Estimates, from a fitted model

For each compound: ML-estimated coefficient of thermal conductivity [W m⁻¹ K⁻¹]; ML-estimated highest optical phonon frequency [cm⁻¹]; ML-estimated bulk modulus K [gigapascals]; ML-estimated melting point [K]
PdRh<sub>4</sub>Sb<sub>12</sub> (palladium rhodium antimonide) is 3.28 230 113 1243
Cd<sub>4</sub>FeSb<sub>2</sub>S<sub>10</sub> is 0.92 370 39.8 998
Ca<sub>3</sub>In<sub>10</sub>As<sub>6</sub>P<sub>6</sub> is 3.39 320 58 1274
B<sub>0.5</sub>Sc<sub>0.5</sub>P is 21.4 720 109 1687
Sr4DySiB3O12 is 1.65 1300 94 1862
SrTiTe<sub>3</sub> (strontium titanium telluride) is 0.51 250 35.5 1298
Nb2PdS6 (C2/m) is 12.6 440 51 1440
Sr<sub>3</sub>InAs<sub>3</sub> (strontium indium arsenide) is 1.21 210 43.1 1567